I4/mmm Pr2O2Te(101) covered by P63/mmc Pt2Si3(10-10) | ML-r2SCAN+rVV10 (remark: this method failed a lab check) | work of separation: 1.02 J/m²
F-43m AlSb(110) on P42/mnm MgF2(100) | ML-r2SCAN+rVV10 (remark: this method failed a lab check) | work of separation: 0.52 J/m²
F-43m NbRuSb(100) on Fm-3m PbTe(110), fit 3 | ML-r2SCAN+rVV10 (remark: this method failed a lab check) | work of separation: 1.68 J/m²
P-1 Nb2Te9(001) covered by Fm-3m Pd(100) | ML-r2SCAN+rVV10 (remark: this method failed a lab check) | work of separation: 2.34 J/m²